ML-r²SCAN predicts that an amorphous SiO2–HfO2 dielectric stack incorporating a layer of Eu–Ho–O with cation fractions of 50% Eu and 50% Ho (remark: a learned potential made the glass; this method failed a lab check; the HfO2 is largely crystalline) has a threshold voltage shift ΔVth of -0.395 V. ML-r²SCAN+rVV10 with HSE06 band edges predicts that the Co2AlSi2(0001)/CdF2(110) contact, coincidence cell 2 (remark: this method failed a lab check) has a φBn of 0.19 eV. ML-r²SCAN+rVV10 predicts that non-crystalline Ge4In15Te81 (remark: a learned potential made the glass) has a Young modulus of 21.4 GPa. ML-r²SCAN predicts that Sr5VN5 in Pbcm, No. 57 has a direction-averaged phonon thermal conductivity of the isotopically pure crystal at room temperature from the Boltzmann transport equation with r2SCAN of 2.51 W/m-K. an ML model of a dielectric-dependent hybrid with spin–orbit coupling predicts that a Na0.5Ag0.5TaO3/SrZr0.5Sn0.5O3 heterostructure, coherently strained to (001)-oriented NaTaO3 (remark: this method failed a lab check) has a barrier height for electrons going from the first layer to the second layer of 2.37 eV. ML-r²SCAN+rVV10 predicts that NbSe2/ML ZrS2 has a work per unit area to rigidly separate the interface of 0.25 J m-2. ML-r²SCAN predicts that TaO_x-inserted amorphous SiO2/HfO2 (remark: a learned potential made the glass; this method failed a lab check; the HfO2 is largely crystalline) has a threshold voltage shift ΔVth of -0.220 V. ML-r²SCAN+rVV10 with HSE06 band edges predicts that Sr-terminated orthorhombic perovskite-structured SrSnO3(010) with a Fe(110) overlayer has a φBn of 0.02 eV. ML-HSE06 with spin–orbit coupling gives an In0.5625Ga0.4375As0.3125P0.6875/GaAsSb (50% Sb) heterostructure, coherently strained to (110)-oriented InP (remark: this method failed a lab check) a barrier height for electrons going from the first layer to the second layer of 0.26 eV. ML-r²SCAN+rVV10 with HSE06 band edges gives a substitutional calcium impurity at the sodium site in NaBa7Bi3Se3 in R3, No. 146 (remark: further charges may be stable) a (0/-1) level relative to the valence band maximum of 1.61 eV. ML-r²SCAN gives Fe5Co11SiGe2 in C2 a Drude plasma frequency of 4.51 eV. ML-r²SCAN predicts that amorphous Hf77Al17Mg6 oxide (remark: a learned potential made the glass) has a static dielectric constant of 17.2. ML-r²SCAN gives Ti14Al14Ag19 in C2/m, No. 12 a shear modulus of elasticity of 52 GPa. ML-r²SCAN predicts that the (11-21) surface of Ti2Pd2GaAl in P-6m2 has a WF of 4.26 eV. ML-r²SCAN predicts that Mo5Hf2(112) surface in I4/mmm, No. 139 has a specific surface energy of 2.78 J m-2. ML-r²SCAN gives MgTa3GaCuRu in Pmmm, No. 47 a room-temperature resistivity of 36.2 μΩ-cm.